These calculated values have been blurred a little, so none is exact.

Approximate r²SCAN predicts the ΔE_m for migration in the (0 0 1) plane for V_O-mediated S_O diffusion in wurtzite beryllium oxide (P6_3mc, net charge 0) (remark: At the highest saddle the closed shell isn't the lowest electronic state) to be about 4.95 eV.
In the case of migration of the chromium interstitial in anatase titanium dioxide (I4_1/amd, triply positive, unpaired electrons: 3), the energy barrier for three-dimensional migration from approximate HSE is 0.87 eV.
According to approximate r²SCAN, the energy barrier for three-dimensional migration for migration of the arsenic interstitial in zinc-blende gallium phosphide (F-43m, singly negative) equals about 1.1 eV.
Entry for La migration by the interstitial mechanism in BN (F-43m, zinc-blende, charge +3) (remark: In r2SCAN a form with the displaced host atom further from the guest, or the host further rearranged, lies up to 1.0 eV below the lowest compact form): approximate HSE energy barrier for three-dimensional migration = about 4.21 eV.
